# Estimates from a network trained on simulations (not first-principles results)

MgPSe3 (R-3) | ML-r2SCAN+rVV10 | estimated bandgap energy: 2.49 eV